| Crystal | Symmetry | Functional | Electronic permittivity |
|---|---|---|---|
| calcium magnesium nickel oxide CaMg$_{2}$NiO$_{4}$ | I$\bar{4}$2m | ML-DFT-r2SCAN | 3.86 |
| Cs2 Na2 O8 S1 W1 | P$\bar{1}$ | ML-DFT-HSE06 | 2.42 |